formula	symmetry	functional	result
NpIn3F7	Cm	ML-r2SCAN	hole mass 2.00 m_e
SrRuS3	P3m1	ML-r2SCAN	hole mass 1.87 m_e
TlK3F6	P21/c	ML-r2SCAN+rVV10	hole mass 16.0 m_e
RuIn14MgO24	C2	ML-r2SCAN	hole mass 12.2 m_e
ordered K2Ge0.5Si0.5Se3	P1	ML-r2SCAN+rVV10	hole mass 3.6 m_e
Ga2BaSiS6	P1	ML-r2SCAN+rVV10	hole mass 1.91 m_e
Si2H2Se3	P61	ML-r2SCAN	hole mass 2.92 m_e
AlIn3Ge2S6O4	P21	ML-r2SCAN+rVV10, averaged at 300 K	mean hole mass 2.79 mₑ
HgCl	Pm-3m	ML-r2SCAN+rVV10	hole mass 0.91 m_e
CsNa2PuCl6	R3	ML-r2SCAN+rVV10	hole mass 48 m_e
ZnLiCsPo2	I-4m2	ML-r2SCAN+rVV10	hole mass 0.65 m_e
Na6OTe2	P-3m1	ML-r2SCAN	hole mass 1.62 m_e
BaCuO2 (barium cuprate)	C2	ML-r2SCAN+U	hole mass 3.4 m_e
C18H13NO	C2/c	ML-r2SCAN+rVV10	hole mass 7.9 m_e
ZnNa3TeAsSe4	Pmn21	ML-r2SCAN+rVV10	hole mass 1.25 m_e
Ir10Ge2O19	Cmc21	ML-r2SCAN	hole mass 3.7 m_e
Rb2AcNaCl6	P-1	ML-r2SCAN+rVV10	hole mass 5.7 m_e
MoSO3	P1	ML-r2SCAN	hole mass 2.91 m_e
ordered ReSe0.5S1.5	P-1	ML-r2SCAN	hole mass 1.08 m_e
Bi2Ba3TeO9	Cmm2	ML-r2SCAN	hole mass 0.99 m_e
C6H24Ra2N2NiO24	P-1	ML-r2SCAN+U+rVV10	hole mass 15.1 m_e
CuCe3SiS7	P63	ML-r2SCAN	hole mass 15.0 m_e
Ag4Nb2AsPO12	C2/c	ML-r2SCAN+U	hole mass 6.0 m_e
Zn24Mg7CaO32	P21	ML-r2SCAN	hole mass 3.12 m_e
Bi2ScNa3S6	C2/m	ML-r2SCAN	hole mass 0.69 m_e
ordered K1.5Na1.5GdBr6	Cc	ML-r2SCAN+rVV10, averaged at 300 K	mean hole mass 8.0 mₑ
SnSr3OSe4	Pnma	ML-r2SCAN	hole mass 1.50 m_e
Tl2Ni2TeO6	C2/m	ML-r2SCAN+U	hole mass 1.05 m_e
Hg2Cd2ZnSe5	I-4m2	ML-r2SCAN+rVV10	hole mass 0.67 m_e
Ti15PbO32	P-4m2	ML-r2SCAN	hole mass 4.4 m_e
CsMgAlS3	Cmcm	ML-r2SCAN	hole mass 1.58 m_e
In2Zn2O5	P63/mmc	ML-r2SCAN	hole mass 2.93 m_e